crystal, space group, theory, wavelength of the reflectance dip [nm]
Ta2Zr2Fe, #63, ML-r2SCAN meta-GGA, 468
AuAg4Sc5, #123, ML-r2SCAN meta-GGA, 497
CaNi3P, P4/nmm, ML-r2SCAN meta-GGA, 458
PdAl2Ta2, #127, ML-r2SCAN meta-GGA, 520
SrCaAg2, R3m, ML-r2SCAN+rVV10, 597
AgCu5Sb6, C2/m, ML-r2SCAN meta-GGA, 441
Ga7Al5Ca, #44, ML-r2SCAN meta-GGA, 549
Sc3AuAl3, C2/m, ML-r2SCAN meta-GGA, 447